# Properties predicted by machine learning (not first-principles results)

ML-HSE06 run on CaSnC2O6 (R-3) finished: estimated smallest direct gap including spin–orbit coupling (SOC) = 4.89 eV
ML-HSE06 run on Zn2Sr2LiAs3 (I41/a) finished: estimated smallest direct gap including spin–orbit coupling (SOC) = 1.22 eV